Machine-learned estimates follow: all values approximate what the named method would give, and none is a calculation or measurement. Some random noise has been added.

Q: What is the ML-predicted HSE06 pairing energy (isolated neutral defects minus neutral pair, positive if bound) for an extra O atom on the monolayer adjacent to a single O atom replacing Mo in monolayer MoTe2? A: 0.1 eV.
With ML-predicted r2SCAN, the relaxed work of separation (cost per unit area of detaching the film, with the impurity on the more favourable face) for Hf(0001) in contact with Hf-ended HfB2(0001) (aluminium diboride structure) across an interface containing 0.57 ML of N (remark: not checked against measurements) is 4.6 J/m².
Next is O substituting for S as a nearest neighbour of Ni occupying one Zn site in ZnS (F-43m), where ML-predicted HSE06 puts the binding energy (drop in energy from two distant neutral defects to one neutral pair) at 0.1 eV.
[ML-predicted r2SCAN+rVV10] The film-substrate work of separation (including relaxation, with the impurity remaining on the surface where it is more stable) for a layer of Ru(0001) on a substrate of TaN(11-20) (ε-TaN structure) with 8.6e14 atoms/cm² of C sandwiched between them (remark: this method has passed no lab check, and failed one on pairs that react) is 2.8 J/m2.
For a system consisting of a complex of the Co adatom and a single Mn adatom at nearest-neighbour separation in monolayer MoTe2, the ML-predicted HSE06 association energy (energy released on pairing, with all species neutral) is 1.10 eV.
